Estimated by a model fitted to DFT

1. cubic ZnTe (110) with a rhombohedral GeSb₂Te₄ (0001) overlayer: ML-r²SCAN+rVV10 work of separation W_sep 0.2 J m-2
2. hexagonal Sc₅Ge₃ (101̄0) with a cubic Pd₃Sn (100) overlayer: ML-r²SCAN+rVV10 work of separation W_sep 4 J m-2
3. Cmcm CsCuO(010) on P42/nmc HfO2(101): ML-r²SCAN+rVV10 work of separation W_sep 0.49 J m-2
4. Pm-3m VTc(110) on F-43m ScNiBi(110): ML-r²SCAN+rVV10 (remark: this method failed a lab check: work of separation) work of separation W_sep 3.6 J m-2